* Y<sub>4</sub>Ga<sub>21</sub>Co<sub>21</sub> in C2/c: ML-r2SCAN dielectric loss factor ε″ at 633 nm wavelength 21.0
* SmCuAl in P-62m: ML-r2SCAN C<sub>44</sub> 56.2 GPa